# Properties predicted by machine learning (not first-principles results)

## monoclinic CaPdF5 (C2/c, #15)
ML-r²SCAN and HSE06 results
static dielectric constant ε_0: 6.10

## CoFeO(AlO3) (Pccn)
ML-r²SCAN+U and HSE06 results
static dielectric constant ε_0: 13.0

## rhombohedral Y3CuO5 (R-3, #148)
ML-r²SCAN results
static dielectric constant ε_0: 13.7

## monoclinic Fe4O3F5 (Pc, #7)
ML-r²SCAN+U and HSE06 results
static dielectric constant ε_0: 13.9

## cubic YP (Fm-3m, #225)
ML-r²SCANh results
static dielectric constant ε_0: 25.5

## orthorhombic Lu(OH)2F (Amm2, #38)
ML-r²SCAN and r²SCAN+rVV10 results
static dielectric constant ε_0: 9.4

## orthorhombic Mg2TiO4 (Pnma, #62)
ML-r²SCAN results
static dielectric constant ε_0: 8.7

## orthorhombic Sr5Y2O8 (Cmcm, #63)
ML-r²SCAN and HSE06 results
static dielectric constant ε_0: 16.6

## tetragonal MnBiAlTe4 (I-4, #82)
ML-r²SCAN+rVV10 and PBEsol+U results
static dielectric constant ε_0: 17.7

## orthorhombic Li2BeSiO4 (P2_12_12_1, #19)
ML-PBE0 results
static dielectric constant ε_0: 6.25

## Ca3C3Se (P-6m2)
ML-r²SCAN results
static dielectric constant ε_0: 16.0

## cubic MgMnY4O8 (F-43m, #216)
ML-r²SCAN+U, with HSE06's ε∞ results
static dielectric constant ε_0: 12.4